Estimated by a model fitted to DFT

When a F$_{\mathrm{i}}$-Mn$_{\mathrm{i}}$ pair in diamond cubic Si in Fd$\bar{3}$m, #227 is calculated with ML-estimated DFT-HSE06 (remark: shallow levels aren't counted), the (+2/+1) defect level below the bottom of the conduction band is 1.05 eV.
We ran surrogate DFT-HSE06 on Na on Hf's site next to interstitial O in monoclinic HfO2 in P21/c (remark: shallow levels aren't counted) and found that its (−3/−5) defect level below the bottom of the conduction band is 2.49 eV.
When a Fe$_{\mathrm{Mg}}$-Zr$_{\mathrm{Mg}}$ pair in rocksalt MgO is calculated with ML-DFT-HSE06 (remark: shallow levels aren't counted), the (+2/+1) defect level below the bottom of the conduction band is 1.96 eV.
We ran ML-DFT-HSE06 on a S$_{\mathrm{O}}$-F$_{\mathrm{i}}$ pair in bixbyite In$_2$O$_3$ in Ia$\bar{3}$, #206 (remark: shallow levels aren't counted) and found that its (+3/+1) defect level below the bottom of the conduction band is 1.56 eV.
We ran surrogate DFT-HSE06 on a Nb$_{\mathrm{In}}$-Re$_{\mathrm{Ga}}$ pair in Ga1 In1 O4 Zn1 in P2/m, #10 (alloy with ordered site occupancy) (remark: shallow levels aren't counted) and found that its (+3/+2) defect level below the bottom of the conduction band is 0.71 eV.
When a Ti$_{\mathrm{Al}}$-Ni$_{\mathrm{i}}$ pair in alpha-Al$_2$O$_3$ in R$\bar{3}$c, #167 is calculated with ML-DFT-HSE06 (remark: shallow levels aren't counted), the (+4/+3) defect level below the bottom of the conduction band is 7.82 eV.
When S on O's site next to a vacancy of Hf in HfSiO4 in I41/amd is calculated with ML-predicted DFT-HSE06 (remark: shallow levels aren't counted), the (0/−2) defect level below the bottom of the conduction band is 4.68 eV.
We ran ML-predicted DFT-HSE06 on a La$_{\mathrm{Ga}}$-Ni$_{\mathrm{Ga}}$ pair in monoclinic Ga$_2$O$_3$ (remark: shallow levels aren't counted) and found that its (0/−1) defect level below the bottom of the conduction band is 2.6 eV.
When La on Si's site next to Na on Si's site in Si2N2O in Cmc21 is calculated with ML-DFT-HSE06 (remark: shallow levels aren't counted), the (+2/+1) defect level below the bottom of the conduction band is 6.07 eV.
When an As$_{\mathrm{Zn}}$-Ca$_{\mathrm{Zn}}$ pair in zincblende ZnSe is calculated with ML-DFT-HSE06 (remark: shallow levels aren't counted), the (0/−1) defect level below the bottom of the conduction band is 0.69 eV.
We ran ML-predicted DFT-HSE06 on a C$_{\mathrm{O}}$-Be$_{\mathrm{i}}$ pair in hexagonal La$_2$O$_3$ in P$\bar{3}$m1, #164 (remark: shallow levels aren't counted) and found that its (+8/+6) defect level below the bottom of the conduction band is 3.16 eV.
We ran ML-DFT-HSE06 on a Ga$_{\mathrm{Zr}}$-W$_{\mathrm{Zr}}$ pair in monoclinic ZrO$_2$ in P2$_1$/c, #14 (remark: shallow levels aren't counted) and found that its (0/−1) defect level below the bottom of the conduction band is 1.44 eV.